* orthorhombic AuPF₇ in Imma: ML-r²SCAN average elastic wave velocity vm 1.41 km/s
* tetragonal W₃Ta₂Ti in P4/mmm: ML-r²SCAN average elastic wave velocity vm 2.13 km/s